Worth remembering: MgH8C2O8 has an ML-estimated volume per atom V₀ of 9.4 Å³.

At room temperature the ML-estimated volume per atom of GaP<sub>0.11</sub>As<sub>0.89</sub> is approximately 23.2 Å³.

Panel (b): HC4S2I2Cl, room-temperature ML-estimated average volume per atom 21 Å³.

Room-temperature ML-estimated volume per atom V₀ of MnTeO3: 14.69 Å³/atom

The ML-estimated volume per atom V₀ of EuRh<sub>2</sub>Al<sub>2</sub> is 19.08 Å³.

In the case of Ti<sub>3</sub>InAs (No. 63), the room-temperature ML-estimated atomic volume is 17.76 Å^3.

The ML-estimated volume per atom of TaS0.02PbSe1.98 is close to 23.7 Å³ per atom.

Recall: the ML-estimated volume per atom of K<sub>4</sub>Bi<sub>2</sub>MnCl<sub>12</sub> is 28 Å³ per atom.